Estimates, from a fitted model

# ML-estimated highest phonon frequency [cm⁻¹]; ML-estimated bulk modulus [GPa]
Cs₂CuMo₂O₈, 970, 30
In₄Tb₂O₉, 655, 160
LuSbS₄, 390, 46
Br₂O₅ (bromine pentoxide), 895, 17
MgSnP2, 370, 63
CCuH₂, 2883, 30
I4/mcm KN₂.₇₅Pd₀.₂₅, 2016, 20
Mo₂Rh, 276, 280
SmISe, 188, 25
Rb₂LiNiC₆N₆, 2215, 24
CsBiO2, 577, 24
AgRe₀.₈₅Tc₀.₁₅O₄, 967, 47
MoAgCsO₄, 911, 29
Tb₀.₉Sm₀.₁, 131, 40
CuAuEuH₂, 807, 62
Mn₂YSr₂RuO₈, 699, 140
Cu₂CrF₇, 657, 50
YbInO4, 750, 170
RhBrO, 599, 36
KPCO, 1940, 16
PrGe6N9, 928, 150
SmAgSe₂, 183, 56
MnTmB₄, 913, 210
PrTeIn, 154, 54
WZrSr₂O₆, 780, 170
P4/n MgSb₄O₉, 795, 90
La₅Sc₃O₁₂, 654, 150
Ba₂CuCl₂O₂, 484, 55
Pnma Sr₀.₀₂Al₀.₉₈HO₂, 2110, 140
Fm-3m Cs₀.₉₈Li₀.₀₂F, 166, 24
PdFeO₂, 685, 180
Zn₂SrSO₆, 1217, 73